## Mg2Ti3GePt6 (space group I4cm)
ML-r2SCAN results
plasma frequency: 2.89 eV

## Ca5Ru2Tb2S12 (space group I-42d)
ML-r²SCAN+U results
hole mass: 3.8 m_e

## (112) Pt6InAl2 surface (space group I4/mmm, tetragonal)
ML-r²SCAN+rVV10 results
work function: 4.95 eV

## film of LuRh2(110) on rhombohedral Ga2O3(01-12)
ML-r²SCAN+rVV10 with HSE06 band edges results
remark: this method failed a lab check
electron barrier: 0.87 eV

## ordered BeSe0.25S0.75 (space group P-43m, cubic)
ML-r²SCAN+rVV10 results
hole mass: 0.70 m_e

## LiI(100) on CdF2(110)
ML-r²SCAN+rVV10 results
remark: this method failed a lab check
work of separation: 0.80 J/m²

## (21-30) Li2Cu3Si surface (space group P63/mmc, hexagonal)
ML-r2SCAN results
surface energy: 1.21 J/m2

## Ba2Ca2Bi3 (space group C2/m)
ML-r²SCAN+rVV10 results
hole mass: 1.11 m_e

## ordered RhIn0.5Al0.5 (space group Fm-3m, cubic)
ML-r2SCAN results
plasma frequency: 4.95 eV

## Pd2Al3 (space group P-3m1, trigonal), Al–Pd exchange defect, charge: 0
ML-r2SCAN results
energy to exchange two nearby atoms: 2.14 eV

## TiSn2O6 (space group Pnnm, orthorhombic)
ML-r2SCAN results
bulk modulus: 206 GPa

## (010) Sr2MgC6O6N6 surface (space group Cc, monoclinic), from the bulk band edges
ML-HSE06 results
ionization energy: 7.29 eV

## W2B(001) on KCl(100), lattice match 2
ML-r²SCAN+rVV10 results
remark: this method failed a lab check
work of separation: 0.45 J/m²

## non-crystalline Se55Ge24Sb21
ML-r²SCAN with HSE06's shift results
remark: a learned potential made the glass; this method failed a lab check
predicted Tauc gap: 1.10 eV

## Rb7Hf16TlTe28Se4 (space group I4/m, tetragonal)
ML-r2SCAN results
predicted band gap: 0.00 eV

## junction between In0.75Al0.1875Ga0.0625As and In0.5Al0.5As0.875Sb0.125 grown on InP(001)
ML-HSE06+SOC results
remark: this method failed a lab check
electron barrier from the first layer into the second: 0.41 eV